A machine-learned model estimated all of the following values to approximate the stated functional; they are not calculations or measurements. Some random noise has been added.

Here the binding energy (neutral pair relative to its separate neutral parts, positive if bound) for a single hafnium adatom adjacent to one cobalt atom adsorbed on the sheet in 1L MoS2 is given by ML-predicted HSE06 as 2.88 eV.
Turning to one arsenic atom in place of a host Se atom adjacent to an added ruthenium atom on top of the layer in 1L MoSe2 (remark: all defects neutral), the ML-predicted HSE06 defect-defect binding energy amounts to 1.8 eV.
The ML-predicted HSE06 complex binding energy (positive if bound) for neutral defects for a Zn–Pt defect pair (Zn<sub>Si</sub>–Pt<sub>i</sub>) in zinc-blende Si<sub>0.5</sub>Ge<sub>0.5</sub> (an ordered alloy) is 1.6 eV.
For a defect pair of a bismuth substitutional and vanadium at an interstitial site in Ge, we find the ML-predicted HSE06 association energy (neutral pair from neutral constituents, energy released on pairing) to be 0.2 eV.
With exchange and correlation described by ML-predicted HSE06, the binding energy (positive if they attract) (between neutral defects) for the Cl_i–Cr_i center in zinc-blende CdTe (F-43m) is 2.2 eV.
The entry for NiAl(110)/Mo2C(111) with a sheet density of 4.1e14 carbon atoms per cm² between film and substrate (remark: this method has passed no lab check, and failed one on pairs that react) records the ML-predicted r²SCAN+rVV10 work of adhesion (energy per area to part the interface into relaxed surfaces, leaving the impurity where the energy is lower) as about 3.0 J m-2.
ML-predicted r2SCAN | the interface between Cu(001) and rock salt-structured TaN(001) containing 6.2e14 atoms/cm² of sulfur (remark: not checked against measurements) | relaxed separation work (lower of the values for leaving the impurity on the film or on the substrate) | 0.8 J m-2
The table lists the ML-predicted HSE06 binding energy E$_b$ (> 0 is attractive) for neutral defects for Zn on Ge's site next to interstitial Nb in alpha-quartz GeO2 (P3121) as 8.1 eV.
For the Ga(010)/polar orthorhombic hafnia-structured ZrO2(110) boundary decorated with 1.1e15 boron atoms per square centimetre (remark: this method failed a lab check: a work of adhesion's change between two substrates), the separation energy per unit area (after relaxation, impurity kept on the side that minimizes the energy) expected from ML-predicted r²SCAN+rVV10 is about 1.3 J m-2.
ML-predicted r2SCAN relaxed work of separation (cost per unit area of detaching the film, with the impurity on the more favourable face) for Nb(110) on S-ended Ti2SC(0001) with magnesium impurities at 1.4e15 cm⁻² trapped beneath the film (remark: not checked against measurements): 1.9 J m-2.
Q: What is the ML-predicted r2SCAN interfacial segregation energy (energy at the preferred interface site, taking the semiconductor interior as zero) for CaGe2 (CaSi2 type) on Si(111) with the lithium interstitial at the interface (remark: an idealized interface)? A: about 0.17 eV.
Entry for B on Zn's site next to Te on Se's site in zinc-blende ZnSe (F-43m): ML-predicted HSE06 association energy for neutral pair from neutral constituents (energy cost of separating the pair) = about 1.03 eV.
We report the ML-predicted r2SCAN segregation energy (energy change on moving the dopant from inside the semiconductor to its most stable interface site) for the B_i defect at the PdSi/Ge(111) interface (remark: an idealized interface) as about -3.17 eV.
Based on ML-predicted r2SCAN, the dopant segregation energy (best interface site relative to the semiconductor interior, negative if the interface is preferred) for an extra carbon atom between lattice sites at the junction of Cr and Si(111) (remark: an idealized interface) is estimated at -2.3 eV.
Question: For the Cu(111)-on-B-ended ReB2(0001) interface carrying 3.9 carbon atoms per square nanometre (remark: this method has passed no lab check, and failed one on pairs that react), what is the separation energy per unit area (after relaxation, impurity kept on the side that minimizes the energy) in ML-predicted r²SCAN+rVV10? Answer: about 2.2 J m-2.
Going by ML-predicted r2SCAN, the interface segregation energy for one sulfur atom in place of a host Ge atom where Ag (fcc) meets Ge(111) (remark: an idealized interface) should be -2.1 eV.
ML-predicted r2SCAN puts the film-substrate work of separation (including relaxation, with the impurity remaining on the surface where it is more stable) for the Nb(110)/N-ended Ta2N(-12-11) stack with a sheet density of 1.3e15 phosphorus atoms per cm² between the layers (remark: not checked against measurements) at 1.8 J m-2.
